Estimates, from a fitted model

# ML-estimated mean atomic volume [Å³ per atom]
ordered Sr0.5Ca0.5P: 26.2
La1 P2 Rh2: 16.86
K3Cu11Se16: 22.1
Ga9 Rh5 Sm2 (space group I4/mmm): 16.50
Cd0.99Sn0.01I2O6: 15.66
Co2 O12 S3: 12.23
Rb4 Re6 S13: 23.3